ML estimates for known or invented materials.

With ML-r2SCAN+rVV10, we obtain for a film of TiAl(101) on Mo2N(101) (anti-anatase structure) (remark: this method failed a lab check) a work of interfacial separation per unit area of 4.2 J m-2.

Calculations on amorphous Si67Al18Zr15 oxide with ML-r2SCAN with HSE06's shift (remark: a learned potential made the glass; this method failed a lab check) yield an estimated E_Tauc of 5.9 eV.

With ML-r²SCAN, we obtain for Mo6AgZn8N12 (Imm2) a shear modulus of 82 GPa.

With ML-r²SCAN, we obtain for BeSi on amorphous ZrO2 (remark: a learned potential made the glass) a W_sep (unrelaxed) of 2.6 J m-2.